Within ML-r²SCAN+rVV10 with HSE06 band edges, the As_S defect in SrS₃ (strontium sulfide) (R3) (remark: further charges may be stable) is found to have a trap level Et − Ev (−/0) of 1.24 eV.